| compound | symmetry | case | theory | remark | result |
|---|---|---|---|---|---|
| As<sub>7</sub>Sb<sub>50</sub>S<sub>43</sub> glass (at.%) | - | - | ML-r2SCAN | a learned potential made the glass | static relative permittivity ε<sub>r</sub> 25.1 |
| GdNbO<sub>4</sub> (22-1)/Ag<sub>3</sub>PSe<sub>4</sub> (010) interface | - | - | ML-r²SCAN+rVV10 with HSE06 band edges | 4f levels left out | barrier height for holes going from GdNbO<sub>4</sub> to Ag<sub>3</sub>PSe<sub>4</sub> -2.38 eV |
| Li<sub>2</sub>TlPuBr<sub>6</sub> (lithium thallium plutonium bromide) | P-1 | - | ML-r²SCAN+rVV10 and PBEsol+U | - | static dielectric constant κ 10.7 |
| ScB<sub>2</sub> (10-11) on an YCu<sub>5</sub> (10-10) substrate | - | - | ML-r²SCAN+rVV10 | this method failed a lab check | work of separation 2.84 J/m² |
| Y<sub>5</sub>GaTe<sub>4</sub> (yttrium gallium telluride) | R-3m | - | ML-r²SCAN+rVV10 | - | bare plasma frequency ω<sub>pl</sub> 3.15 eV |
| Fm-3m InTe(100) on Fm-3m CrN(100) | - | - | ML-r²SCAN+rVV10 with HSE06 band edges | this method failed a lab check | n-type Schottky barrier 0.70 eV |
| SrSnS<sub>3</sub> (strontium tin sulfide) | Pnma | (100)-oriented surface | ML-r²SCAN+rVV10 | - | surface energy γ 0.62 J/m² |
| Y<sub>23</sub>Mg<sub>16</sub>P<sub>17</sub>Se<sub>44</sub> glass (at.%) | - | - | ML-r²SCAN+rVV10 | a learned potential made the glass | density ρ 4.37 g/cm^3 |
| AuP3Te6 | Cm | (401) surface | ML-r²SCAN+rVV10 | - | surface energy γ 0.28 J/m² |
| In<sub>0.9375</sub>Ga<sub>0.0625</sub>As<sub>0.125</sub>P<sub>0.875</sub>/Al<sub>0.8125</sub>Ga<sub>0.1875</sub>As<sub>0.5</sub>Sb<sub>0.5</sub> interface, coherently strained to (001)-oriented InAs | - | - | ML-HSE06 + SOC | this method failed a lab check | barrier height for electrons going from In<sub>0.9375</sub>Ga<sub>0.0625</sub>As<sub>0.125</sub>P<sub>0.875</sub> to Al<sub>0.8125</sub>Ga<sub>0.1875</sub>As<sub>0.5</sub>Sb<sub>0.5</sub> 0.71 eV |
| Sc<sub>3</sub>Sr<sub>3</sub>Cs<sub>3</sub>Se<sub>6</sub>O<sub>7</sub> | R-3m | - | ML-r2SCAN | - | shear modulus G 22.0 GPa |
| RbHoW2O8 | C2/c | - | ML-HSE06 | without LO-TO splitting | highest phonon wavenumber at q = 0 (without LO–TO splitting) 961 cm-1 |
| AuAl<sub>2</sub>/SiGe (110) | - | - | ML-r²SCAN with HSE06 band edges | this method failed a lab check | n-type Schottky barrier 0.83 eV |
| BiIn<sub>2</sub>SbTe<sub>6</sub> | P-1 | - | ML-HSE06 | - | electronic part of the relative permittivity (ε<sub>el</sub>) 15.4 |
| amorphous ZrSnSe4 on 4H-SiC | - | - | ML-r²SCAN with hybrid band edges | a learned potential made the glass; this method failed a lab check | electron injection barrier 0.09 eV |
| Sc<sub>2</sub>O<sub>3</sub>–TeO<sub>2</sub> glass (40.8 mol% Sc<sub>2</sub>O<sub>3</sub>, 59.2 mol% TeO<sub>2</sub>) | - | - | ML-r²SCAN+rVV10 | a learned potential made the glass | E 77 GPa |